# Output of a DFT surrogate for known or invented materials (not first-principles results)

Cu6NbVTe8 (P-42m), As on Te's site
functional: ML-r2SCAN+rVV10 with HSE06 band edges
remark: further charges may be stable
transition level ε(0/-) measured from the VBM: 0.07 eV

indium aluminum antimonide (InAl3Sb4) (P-43m), Au_In center
functional: an ML model of the study of a defect (r2SCAN+rVV10, against HSE06's band edges)
remark: further charges may be stable
defect formation energy at mid-gap under the most favorable growth conditions: 1.30 eV